Neural-network predictions (not simulated directly).

We ran ML-DFT-HSE06 on Al2CrO6Zr3 (space group #166) and found that its predicted Eg is 0.00 eV. We ran ML-DFT-HSE06 on Nb5O15Sr4 (space group #15) and found that its predicted Eg is 0.00 eV. When CuO2Sr (space group #12) is calculated with an ML model of an optimally tuned hybrid with spin-orbit coupling, the predicted Eg is 3.67 eV. When NpRb3Se4 (space group #13) is calculated with ML-DFT-HSE06, the predicted Eg is 1.00 eV. When Ca3Sr2(HPO4)2(PO4)2·4H2O (space group P21/c) is calculated with ML-DFT-HSE06, the predicted Eg is 7.19 eV. When AgH3N6O2Tc2 (space group #14) is calculated with ML-DFT-HSE06, the predicted Eg is 2.44 eV. We ran ML-HSE06+D3 on ordered SiTe1.5S0.5 (space group #24) and found that its predicted Eg is 1.38 eV. We ran ML-DFT-HSE06 on ordered Ba0.5Ca0.5S (space group #164) and found that its predicted Eg is 2.98 eV. We ran ML-HSE06 with spin-orbit coupling on K2NaGaSb2 (space group Cmce) and found that its predicted Eg is 1.00 eV. When Ag2InScSe4 (space group Cm) is calculated with an ML model of an optimally tuned hybrid with spin-orbit coupling, the predicted Eg is 1.29 eV. When ordered Zr0.5Ti0.5Ni2As3 (space group #11) is calculated with ML-DFT-HSE06, the predicted Eg is 0.00 eV. When In4Mg3Mo6O24 (space group #2) is calculated with ML-DFT-HSE06, the predicted Eg is 1.77 eV.